# Surrogate-model predictions for real and hypothetical materials (not calculations)

When Zr3B2 in P4/mbm, #127 is calculated with ML-DFT-r2SCAN, the rms Fermi velocity ⟨v_F²⟩^(1/2) is 2.94 ×10⁵ m/s.
When Sc3PS2 in C2/m is calculated with ML-DFT-r2SCAN, the rms Fermi velocity ⟨v_F²⟩^(1/2) is 5.98 ×10⁵ m/s.
When Ti4Fe4Si7 in I4/mmm, #139 is calculated with ML-DFT-r2SCAN, the rms Fermi velocity ⟨v_F²⟩^(1/2) is 1.77 ×10⁵ m/s.
We ran ML-DFT-r2SCAN on Sr3La2Zn8Cu4Rh3 in Cmcm, #63 and found that its rms Fermi velocity ⟨v_F²⟩^(1/2) is 3.72 ×10⁵ m/s.
We ran ML-DFT-r2SCAN on Ba4Sr2Ca5Co12Cu10 in Cm and found that its rms Fermi velocity ⟨v_F²⟩^(1/2) is 2.81 ×10⁵ m/s.
We ran ML-DFT-r2SCAN on MgPt2Pd in Cmmm, #65 and found that its rms Fermi velocity ⟨v_F²⟩^(1/2) is 5.76 ×10⁵ m/s.
We ran ML-DFT-r2SCAN on HoScRe3Os in R3m, #160 and found that its rms Fermi velocity ⟨v_F²⟩^(1/2) is 3.29 ×10⁵ m/s.
We ran ML-DFT-r2SCAN on BaCu3Si in P4/nmm and found that its rms Fermi velocity ⟨v_F²⟩^(1/2) is 5.90 ×10⁵ m/s.
When Cu2Sn7Pd4Au in Ama2, #40 is calculated with ML-DFT-r2SCAN, the rms Fermi velocity ⟨v_F²⟩^(1/2) is 7.9 ×10⁵ m/s.
We ran ML-DFT-r2SCAN on La2Co17H3 in R-3m, #166 and found that its rms Fermi velocity ⟨v_F²⟩^(1/2) is 2.09 ×10⁵ m/s.
When MgTi2Te4 in Fd-3m is calculated with ML-r²SCAN+rVV10, the rms Fermi velocity ⟨v_F²⟩^(1/2) is 1.39 ×10⁵ m/s.
When Mg5Bi4In4 in I4/m, #87 is calculated with ML-DFT-r2SCAN, the rms Fermi velocity ⟨v_F²⟩^(1/2) is 6.86 ×10⁵ m/s.
When Hf4TiN3 in Pm-3m is calculated with ML-DFT-r2SCAN, the rms Fermi velocity ⟨v_F²⟩^(1/2) is 4.41 ×10⁵ m/s.
We ran ML-DFT-r2SCAN on Sr3ScCo2 in C2/m and found that its rms Fermi velocity ⟨v_F²⟩^(1/2) is 2.32 ×10⁵ m/s.
We ran ML-DFT-r2SCAN on Sc4Pd2Cu3 in C2/m, #12 and found that its rms Fermi velocity ⟨v_F²⟩^(1/2) is 3.79 ×10⁵ m/s.
We ran ML-DFT-r2SCAN on Nb4MoRh5 in Pmmm, #47 and found that its rms Fermi velocity ⟨v_F²⟩^(1/2) is 5.72 ×10⁵ m/s.
We ran ML-DFT-r2SCAN on Hf3Co2 in C2/m, #12 and found that its rms Fermi velocity ⟨v_F²⟩^(1/2) is 2.28 ×10⁵ m/s.
When AlGa5CoPd10Pb6 in Pmmn, #59 is calculated with ML-DFT-r2SCAN, the rms Fermi velocity ⟨v_F²⟩^(1/2) is 5.42 ×10⁵ m/s.
When LiSnBi3 in P21/m, #11 is calculated with ML-r²SCAN+rVV10, the rms Fermi velocity ⟨v_F²⟩^(1/2) is 7.22 ×10⁵ m/s.
We ran ML-DFT-r2SCAN on Sr3Mg8Au3 in C2/m, #12 and found that its rms Fermi velocity ⟨v_F²⟩^(1/2) is 5.38 ×10⁵ m/s.
We ran ML-DFT-r2SCAN on ordered W0.5Mo0.5Cr7 in Fm-3m, #225 and found that its rms Fermi velocity ⟨v_F²⟩^(1/2) is 3.99 ×10⁵ m/s.
We ran ML-DFT-r2SCAN on HgTb2CeSe4 in P2/m, #10 and found that its rms Fermi velocity ⟨v_F²⟩^(1/2) is 3.62 ×10⁵ m/s.
When DyTiV2PtAu5 in R3m, #160 is calculated with ML-DFT-r2SCAN, the rms Fermi velocity ⟨v_F²⟩^(1/2) is 2.71 ×10⁵ m/s.
When Y2Pt3In4Ge in P-3m1 is calculated with ML-DFT-r2SCAN, the rms Fermi velocity ⟨v_F²⟩^(1/2) is 6.16 ×10⁵ m/s.